None of the values below was calculated or measured; each is a machine-learned estimate of what the named method would yield. Some random noise has been added.

The short answer is that the ML-estimated HSE06 binding energy (positive if they attract) (between neutral defects) for a niobium–nickel defect pair ($\mathrm{Nb_{Si}}$–$\mathrm{Ni_{i}}$) in Si is about 1.1 eV.
Question: For H on O's site next to Mo on Y's site in cubic Y2O3 (Ia-3), what is the pair binding energy for neutral defects (> 0 is attractive) in ML-estimated HSE06? Answer: 0.2 eV.
The predicted trapping energy (energy released when the neutral cluster binds one more neutral interstitial) for the complex formed when a single Ti interstitial joins the vacancy-dopant cluster Te3V in silicon-I, using ML-estimated HSE06, is 1.1 eV.
The ML-estimated r2SCAN functional places the interface segregation energy (referenced to the dopant inside the semiconductor, negative if the best interface site attracts it) for substitutional Zn on the Si site at the SiGe (110) face beneath a layer of ZrGe2 (remark: an idealized interface) at about -0.90 eV.
The ML-estimated HSE06 value of the association energy (energy released on pairing, with all species neutral) for W occupying one Mo site paired with N substituting for S at nearest-neighbour distance in ML MoS2 is 0.6 eV.
